Neural-network predictions for possibly hypothetical materials (not simulated directly):

Crystal	Symmetry	Method	Remark	Estimated band gap [eV]
tetragonal Bi2Sn9CuMn3Te4S18	I41/a, no. 88	ML-HSE06	-	0.88
tetragonal Ba6PdCdTl2	I4/m, no. 87	ML-HSE06	-	0.00
cubic La2Rb3Sb3O12	Ia-3d, no. 230	ML-HSE06	-	3.96
rhombohedral Hg10Cr9Al3Sm2Sb6O40	R-3m, no. 166	ML-HSE06	4f levels left out	0.64
cubic BiBaRbTeO6	F-43m, no. 216	ML-G0W0 with spin-orbit coupling	-	2.79
orthorhombic MgH4S2F2	Cmm2, no. 35	ML-HSE06	-	5.12
trigonal BaRbCsF6	P3m1, no. 156	ML-HSE06	-	3.47
monoclinic Li2Cd2RbCs3	C2, no. 5	ML-G0W0 with spin-orbit coupling	-	1.37
monoclinic AcAgBr4	C2/c, no. 15	ML-DD-RSH-CAM with spin-orbit coupling	-	5.35
tetragonal SmAsO4	I4/m, no. 87	ML-HSE06	4f levels left out	6.04
tetragonal RhCu15B16S32	P-4, no. 81	ML-HSE06	-	1.56
Sc7IrV7O28(CO4)	Fmm2	ML-HSE06	-	1.86
rhombohedral CrSc6Dy2N9	R-3, no. 148	ML-HSE06	4f levels left out	1.41
Ti3N4	I-43d	ML-GW (G0W0 from r2SCAN)	-	0.92
monoclinic Ca4SbO5	C2, no. 5	ML-HSE06	-	0.90
trigonal Zr6Sn5PtS24	P-31m, no. 162	ML-HSE06+D3	-	1.40